Estimates, from a fitted model

For each compound: ML-estimated high-frequency dielectric constant; ML-estimated fundamental gap [eV]; ML-estimated Young's modulus [gigapascals]; ML-estimated ΔH_f [eV per atom]; ML-estimated thermal conductivity [W/(cm K)]
BCo2O4 4.3 2.35 186 -1.81 0.056
LiCa3Cl7 2.7 7.49 32.2 -2.62 0.014
Ba2ZrSi1.95Ge0.05O8 3.1 5.94 122 -3.45 0.020
Ce3InNiS7 6.1 1.54 74 -1.77 0.013
GeC (germanium carbide) 7.3 2.58 368 0.12 5.4
Mn0.47Tc0.53O2 6.5 1.41 104 -1.74 0.040
K0.05Li1.95CO3 (C2/c) 2.3 7.35 63 -2.10 0.025
EuInO3 4.4 3.16 174 -2.72 0.067
Sr0.31Ca0.69RuO3 (Pnma) 8 0.43 174 -2.07 0.033
Sr2BaRuO5 5.1 0.87 128 -2.54 0.017
Al0.64In0.13B0.0138Ga0.2162N 4.6 4.17 269 -1.20 0.10
Sr4Sn3O10 3.7 4.11 200 -2.65 0.028
MgNb2Cd3Fe9O21 5.1 1.96 160 -1.94 0.037
Sr2Y4SnSe10 6.6 1.86 69 -1.89 0.008
Sr2Cu(FO)2 (I4/mmm) 4.0 2.12 132 -2.91 0.041
TiSO 9 1.18 118 -2.31 0.046